LaGaₓSc₁₋ₓO₃ (x = 0.75)/AgNbO₃ heterojunction on a (001) PrScO₃ substrate; an ML model of a dielectric-dependent hybrid + spin-orbit coupling (remark: this method failed a lab check); conduction band offset (AgNbO₃ relative to LaGa₀.₇₅Sc₀.₂₅O₃) -3.2 eV
PbGeO₃/AgTaₓSb₁₋ₓO₃ (x = 0.75) heterojunction on a (001) NdGaO₃ substrate; an ML model of a dielectric-dependent hybrid + spin-orbit coupling (remark: this method failed a lab check); conduction band offset (AgTa₀.₇₅Sb₀.₂₅O₃ relative to PbGeO₃) 2.1 eV